Predictions of a model fitted to DFT for materials that may not exist (not first-principles results):

According to ML-HSE06, cubic HgBaRbAs in F$\bar{4}$3m has an estimated band gap of 1.29 eV.